Na3VSe4 (P-43m, #215), calculated at 300 K | ML-r2SCAN | τ_median of heat-conducting phonons: 3.83 ps